Estimated by a model fitted to DFT

monoclinic Cu6Sn5 (100)/cubic Y2Ti2O7 (110); surrogate r2SCAN+rVV10 (remark: this method failed a lab check: work of separation); work of separation W_sep: 0.7 J/m²
R-3m BaTiF6(01-12) on Cmcm Al2TiO5(010); surrogate r2SCAN+rVV10; work of separation W_sep: 0.8 J/m²
γ-Ca2GeO4 (100)/rhombohedral MgCN2 (01-12); surrogate r2SCAN+rVV10; work of separation W_sep: 0.9 J/m²
Hf-terminated SrHfO3 (010) (orthorhombic perovskite type)/Pd (111) interface; surrogate r2SCAN+rVV10 (remark: this method failed a lab check: a work of adhesion's change between two substrates); work of separation W_sep: 1.5 J/m²
cubic Yb (110)/SiC (110) [F-43m]; surrogate r2SCAN+rVV10 (remark: this method failed a lab check: work of separation); work of separation W_sep: 2 J/m²
hexagonal Sc5Si3 (0001)/hexagonal MgB2 (0001); surrogate r2SCAN+rVV10; work of separation W_sep: 4.3 J/m²
hexagonal La (0001)/orthorhombic TiGe2 (001); surrogate r2SCAN+rVV10; work of separation W_sep: 2.5 J/m²
cubic Rb2PtCl6 (100)/anti-K2NiF4-type Ca4Bi2O (001); surrogate r2SCAN+rVV10; work of separation W_sep: 0.3 J/m²
fluorite-type PtIn2 (110)/tetragonal Nd2O2Te (103); surrogate r2SCAN+rVV10 (remark: this method failed a lab check: work of separation); work of separation W_sep: 0.8 J/m²
rhombohedral LaAlO3 (10-14)/trigonal BaSb2O6 (10-11); surrogate r2SCAN+rVV10; work of separation W_sep: 1.4 J/m²
orthorhombic Ni2Si (001)/TiO2 (101) [I41/amd]; surrogate r2SCAN+rVV10 (remark: this method failed a lab check: work of separation); work of separation W_sep: 1.6 J/m²
cubic Ir (100)/cubic CuCl (110); surrogate r2SCAN+rVV10 (remark: this method failed a lab check: work of separation); work of separation W_sep: 2 J/m²
NaCl (110) (rock salt type)/Pd (001) interface; surrogate r2SCAN+rVV10 (remark: this method failed a lab check: a work of adhesion's change between two substrates); work of separation W_sep: 0.7 J/m²
hexagonal MoN (10-10)/tetragonal FePt (100); surrogate r2SCAN+rVV10; work of separation W_sep: 4 J/m²
trigonal SiO2 (10-10)/orthorhombic Sr2Sn (100); surrogate r2SCAN+rVV10; work of separation W_sep: 2.1 J/m²
HfSi (210) (FeB type)/Rh (001) interface; surrogate r2SCAN+rVV10 (remark: this method has passed no lab check, and failed one on pairs that react); work of separation W_sep: 5.3 J/m²
tetragonal TeO2 (100)/rhombohedral BaSnF6 (01-12); surrogate r2SCAN+rVV10; work of separation W_sep: 0.4 J/m²
tetragonal AgIn5Se8 (001)/cubic InAs (100); surrogate r2SCAN+rVV10; work of separation W_sep: 0.6 J/m²
rhombohedral CuAlO2 (01-12)/rhombohedral MoS2 (0001); surrogate r2SCAN+rVV10; work of separation W_sep: 0.5 J/m²
hexagonal Hf (0001)/hexagonal Ti (10-10); surrogate r2SCAN+rVV10; work of separation W_sep: 4 J/m²
α-Tl (10-11)/hexagonal PtSn (10-10); surrogate r2SCAN+rVV10; work of separation W_sep: 1.3 J/m²
hexagonal VB2 (10-12)/rhombohedral Ni3S2 (21-31); surrogate r2SCAN+rVV10; work of separation W_sep: 2.5 J/m²
I41md NbP(001) on F-43m NiMnSb(100); surrogate r2SCAN+rVV10; work of separation W_sep: 3.7 J/m²
monoclinic TaTe2 (20-1)/413 MAX phase AlTi4N3 (0001); surrogate r2SCAN+rVV10; work of separation W_sep: 2.1 J/m²
orthorhombic ZnSiN2 (100)/rhombohedral AgScO2 (01-12); surrogate r2SCAN+rVV10; work of separation W_sep: 1.7 J/m²
face-centered cubic Pd (110)/orthorhombic Pd2B (010); surrogate r2SCAN+rVV10; work of separation W_sep: 3.6 J/m²
B2 HoHg (100)/TaN (10-10) [P-62m]; surrogate r2SCAN+rVV10; work of separation W_sep: 4 J/m²
D03 LaMg3 (100)/cubic Laves phase YRh2 (100); surrogate r2SCAN+rVV10; work of separation W_sep: 3.3 J/m²
P63/mmc Dy(10-11) on Cmcm ZrSi2(021); surrogate r2SCAN+rVV10; work of separation W_sep: 2.8 J/m²
tetragonal Th2N2Te (103)/cubic BP (110); surrogate r2SCAN+rVV10; work of separation W_sep: 1.3 J/m²
NaCl-type InTe (111)/trigonal ZrS2 (0001); surrogate r2SCAN+rVV10 (remark: this method failed a lab check: work of separation); work of separation W_sep: 0.4 J/m²
Pm-3m Sr3BiN(100) on I41/a SrMoO4(112); surrogate r2SCAN+rVV10; work of separation W_sep: 0.9 J/m²